{"compound": "Mg2LaGaTe5", "space_group": "Cmc2_1", "method": "ML-r2SCAN+rVV10 shifted to the HSE06 gap", "static index of refraction (electronic only)": 2.90}
{"compound": "Sr3ZrZn7In", "space_group": "P-3m1", "method": "ML-r2SCAN", "bare Drude plasma energy [eV]": 2.94}
{"compound": "NiCo(SeO4)2", "space_group": "P-3m1", "method": "ML-r2SCAN+U", "energy offset of the next same-spin conduction band [eV]": 0.43}
{"compound": "RuSi2", "space_group": "Pnnm", "system": "(110) surface, from the bulk band edges", "method": "ML-r2SCAN", "electron affinity χ [eV]": 4.40}